Values estimated by a neural network for known or invented materials (not simulated directly).

At the ML-HSE level, interstitial Cu in Cu3WO6 [R-3] (remark: further charges may be stable) shows a (1+/0) charge transition level above the VBM of 2.65 eV.